Task: estimate the ML-HSE06 result for the (110) surface of Mg2HgSeS2 (Cmc21) (from the bulk band edges).
Answer: ionization potential (IP) 6.78 eV

Task: estimate the ML-r2SCAN result for the (110) surface of BeTh2O5 (Cmcm) (from the bulk band edges).
Answer: ionization potential (IP) 5.84 eV

Q: What does ML-r2SCAN give for a (100)-oriented surface of In2SiS4 (C2/m) (from the bulk band edges)?
A: The ionization potential (IP) is 5.08 eV.

Q: What does ML-r2SCAN+rVV10 give for a (100)-oriented surface of Ba2GeSb2 (P2_1/c) (from the bulk band edges)?
A: The ionization potential (IP) is 3.23 eV.

Q: What does ML-r2SCAN give for a (010)-oriented surface of Lu8Ca3SrO16 (Pmn2_1) (from the bulk band edges)?
A: The ionization potential (IP) is 5.68 eV.

Task: estimate the ML-r2SCAN result for a (011)-oriented surface of Bi2CaSrO4F2 (P-1) (from the bulk band edges).
Answer: ionization potential (IP) 5.39 eV

Task: estimate the ML-r2SCAN result for a (001)-oriented surface of KAs2PO12S2 (P-1) (from the bulk band edges).
Answer: ionization potential (IP) 7.00 eV

Task: estimate the ML-HSE06 result for the (001) surface of Li2Mo2O7 (P-1) (from the bulk band edges).
Answer: ionization potential (IP) 8.83 eV

Task: estimate the ML-r2SCAN result for a (10-1)-oriented surface of HgRuS2O8 (C2/m) (from the bulk band edges).
Answer: ionization potential (IP) 6.43 eV

Task: estimate the ML-HSE06 result for the (115) surface of NaZnAs (P4/nmm) (from the bulk band edges).
Answer: ionization potential (IP) 3.88 eV

Task: estimate the ML-HSE06 result for a (101)-oriented surface of CdMg2Cs5H11 (P2) (from the bulk band edges).
Answer: ionization potential (IP) 4.28 eV

Q: What does ML-r2SCAN+rVV10 give for a (0001)-oriented surface of TiPbS3 (R-3) (from the bulk band edges)?
A: The ionization potential (IP) is 4.39 eV.

Q: What does ML-r2SCAN+rVV10 give for a (201)-oriented surface of Ce6Li4Cs3H3S14 (Cmcm) (from the bulk band edges)?
A: The ionization potential (IP) is 4.90 eV.

Q: What does ML-HSE06 give for the (10-1) surface of KGeTaO5 (P21/c) (from the bulk band edges)?
A: The ionization potential (IP) is 8.14 eV.

Q: What does ML-r2SCAN give for a (010)-oriented surface of X1-Gd2SiO5 (from the bulk band edges)?
A: The ionization potential (IP) is 6.71 eV.

Q: What does ML-r2SCAN give for the (112) surface of Cs2Na2LaBiF10 (I4/mcm) (from the bulk band edges)?
A: The ionization potential (IP) is 6.79 eV.

Q: What does ML-r2SCAN give for a (100)-oriented surface of ZrSrO3 (I4/mcm) (from the bulk band edges)?
A: The ionization potential (IP) is 6.39 eV.

Q: What does ML-r2SCAN give for a (10-1)-oriented surface of NbScZn2O6 (P2_1/c) (from the bulk band edges)?
A: The ionization potential (IP) is 6.95 eV.

Task: estimate the ML-r2SCAN+rVV10 result for a (001)-oriented surface of MgLi2Br4 (I4/mmm) (from the bulk band edges).
Answer: ionization potential (IP) 7.15 eV

Q: What does ML-HSE06 give for a (010)-oriented surface of C16H13BrO2 (Cc) (from the bulk band edges)?
A: The ionization potential (IP) is 5.79 eV.

Task: estimate the ML-HSE06 result for a (10-1)-oriented surface of CuSeO4 (P2_1/m) (from the bulk band edges).
Answer: ionization potential (IP) 9.15 eV

Task: estimate the ML-HSE06 result for a (100)-oriented surface of I5AuO4 (Pnnm) (from the bulk band edges).
Answer: ionization potential (IP) 6.29 eV

Q: What does ML-HSE06 give for a (001)-oriented surface of CuSrSbOSe2 (P2_1/m) (from the bulk band edges)?
A: The ionization potential (IP) is 5.51 eV.

Q: What does ML-r2SCAN give for a (001)-oriented surface of MgCu2SiO2S2 (C2) (from the bulk band edges)?
A: The ionization potential (IP) is 5.02 eV.

Task: estimate the ML-HSE06 result for a (021)-oriented surface of Pb3SeS2 (C2/c) (from the bulk band edges).
Answer: ionization potential (IP) 4.45 eV

Task: estimate the ML-r2SCAN result for a (100)-oriented surface of MnSc2S4 (Cmc2_1) (from the bulk band edges).
Answer: ionization potential (IP) 5.74 eV

Task: estimate the ML-r2SCAN+rVV10 result for the (011) surface of C4H6BF4LiO2 (P212121) (from the bulk band edges).
Answer: ionization potential (IP) 7.61 eV

Q: What does ML-HSE06 give for the (001) surface of BaMnF4 (I41/a) (from the bulk band edges)?
A: The ionization potential (IP) is 7.20 eV.

Task: estimate the ML-r2SCAN result for a (10-14)-oriented surface of GaLaF6 (R-3m) (from the bulk band edges).
Answer: ionization potential (IP) 9.63 eV

Task: estimate the ML-HSE06 result for the (010) surface of RbAgYCl5 (C2/c) (from the bulk band edges).
Answer: ionization potential (IP) 7.20 eV

Q: What does ML-r2SCAN give for a (100)-oriented surface of NiScSb (F-43m) (from the bulk band edges)?
A: The ionization potential (IP) is 3.72 eV.

Task: estimate the ML-HSE06 result for a (010)-oriented surface of ordered Hg0.5Zn0.5As2 (Pc) (from the bulk band edges).
Answer: ionization potential (IP) 5.11 eV